Machine-learning estimates, not calculations

estimated r²SCAN+rVV10 run on Cr(110) on a Sr-terminated SrHfO3(010) (orthorhombic perovskite type) substrate (remark: this method failed a lab check: a work of adhesion's change between two substrates) finished: W_sep = 1.38 J/m²
estimated r²SCAN+rVV10 run on Hf2Te(001) [C2/m]/RuO2(100) [P42/mnm] junction finished: W_sep = 2.07 J/m²
estimated r²SCAN+rVV10 run on HgIn(10-14) [R-3m]/BaF2(110) [Fm-3m] junction (remark: this method failed a lab check: work of separation) finished: W_sep = 0.46 J/m²
estimated r²SCAN+rVV10 run on CsPbBr3(100) [Pm-3m]/FeP2(101) [Pnnm] junction finished: W_sep = 0.79 J/m²